formula  symmetry  functional  formation energy per atom [eV per atom]
Na3Ba2F7  I4/mmm  ML-r2SCAN meta-GGA  -3.49